# ML estimates for possibly hypothetical materials (not first-principles results)

We ran ML-r2SCAN+rVV10 on the Re (0001)/La₂O₃ (0001) interface (remark: this method failed a lab check) and found that its work of separation W_sep is 1.34 J/m².

When the Pb (111)/ScPO₄ (100) interface is calculated with ML-r2SCAN+rVV10 (remark: this method failed a lab check), the work of separation W_sep is 0.36 J/m².

When Ag(001) on LiF(110) (rock salt structure) is calculated with ML-r2SCAN+rVV10 (remark: this method failed a lab check), the work of separation W_sep is 0.48 J/m².

We ran ML-r2SCAN+rVV10 on the Ir (111)/CoSi₂ (110) interface (remark: this method failed a lab check) and found that its work of separation W_sep is 4.69 J/m².

When the Sr (111)/C-terminated MoC (0001) interface is calculated with ML-r2SCAN+rVV10 (remark: this method failed a lab check), the work of separation W_sep is 3.41 J/m².

When the TiN (001)/VC (110) interface is calculated with ML-r2SCAN+rVV10 (remark: this method failed a lab check), the work of separation W_sep is 3.04 J/m².

We ran ML-r2SCAN+rVV10 on the Ni (111)/Si-terminated Ti₃SiC₂ (0001) interface (remark: this method failed a lab check) and found that its work of separation W_sep is 4.45 J/m².

We ran ML-r2SCAN+rVV10 on V(110) on TiSi(210) (FeB structure) (remark: this method failed a lab check) and found that its work of separation W_sep is 4.14 J/m².

We ran ML-r2SCAN+rVV10 on the V (110)/La-terminated La₂SiO₅ (010) interface (remark: this method failed a lab check) and found that its work of separation W_sep is 1.69 J/m².

We ran ML-r2SCAN+rVV10 on Ga(010) on C(110) (diamond structure) (remark: this method failed a lab check) and found that its work of separation W_sep is 3.15 J/m².

When the Pd (001)/WO₃ (1̄01) interface is calculated with ML-r2SCAN+rVV10 (remark: this method failed a lab check), the work of separation W_sep is 0.67 J/m².

When the TiN (001)/NiSi (011) interface is calculated with ML-r2SCAN+rVV10 (remark: this method failed a lab check), the work of separation W_sep is 1.67 J/m².

We ran ML-r2SCAN+rVV10 on the Ga (010)/B-terminated Mo₂B (001) interface (remark: this method failed a lab check) and found that its work of separation W_sep is 2.68 J/m².

We ran ML-r2SCAN+rVV10 on the Rh (001)/TiC (110) interface (remark: this method failed a lab check) and found that its work of separation W_sep is 5.43 J/m².

When Mg(0001) on AlF3(01−12) (rhombohedral trifluoride structure) is calculated with ML-r2SCAN+rVV10 (remark: this method failed a lab check), the work of separation W_sep is 0.57 J/m².

We ran ML-r2SCAN+rVV10 on the RuAl (110)/Ta₂C (0001) interface (remark: this method failed a lab check) and found that its work of separation W_sep is 5.36 J/m².

We ran ML-r2SCAN+rVV10 on W(110) on KCl(110) (rock salt structure) (remark: this method failed a lab check) and found that its work of separation W_sep is 0.54 J/m².

We ran ML-r2SCAN+rVV10 on the Ir (111)/BaO (001) interface (remark: this method failed a lab check) and found that its work of separation W_sep is 1.04 J/m².

We ran ML-r2SCAN+rVV10 on the Cr (110)/TaB (101) interface (remark: this method failed a lab check) and found that its work of separation W_sep is 4.33 J/m².

We ran ML-r2SCAN+rVV10 on Rh(111) on NbSi2(0001) (C40 structure) (remark: this method failed a lab check) and found that its work of separation W_sep is 5.44 J/m².

When the Pd (111)/diamond-type C (001) interface is calculated with ML-r2SCAN+rVV10 (remark: this method failed a lab check), the work of separation W_sep is 3.64 J/m².

When Mg(0001) on WO3(010) (monoclinic tungsten trioxide structure) is calculated with ML-r2SCAN+rVV10 (remark: this method failed a lab check), the work of separation W_sep is 2.16 J/m².

We ran ML-r2SCAN+rVV10 on CoAl(110) on Al2SiO5(001) (andalusite structure) (remark: this method failed a lab check) and found that its work of separation W_sep is 0.97 J/m².

We ran ML-r2SCAN+rVV10 on the Pd (111)/Mo₂N (101) interface (remark: this method failed a lab check) and found that its work of separation W_sep is 3.55 J/m².